{"formula": "Ba8AlZnIr5Au5", "sg": "P4/mmm", "xc": "ML-r2SCAN", "modulus of elasticity in shear [GPa]": 18}